Predictions of a model fitted to DFT.

HgSe (P63/mmc) | ML-r²SCAN | average linear thermal expansivity at T = 300 K: 17.9 ppm/°C
amorphous Nb54Ta31Al15 oxide | ML-r²SCAN+rVV10 (remark: a learned potential made the glass) | mass density: 5.10 g/cm3
Ba3ZnIn2 (C2/c) | ML-r²SCAN | predicted band-gap energy: 0.00 eV
Ba3Sc(CO3)F7(221) (Cmcm, orthorhombic) | ML-r²SCAN+rVV10 | valence band maximum below the vacuum level: 6.30 eV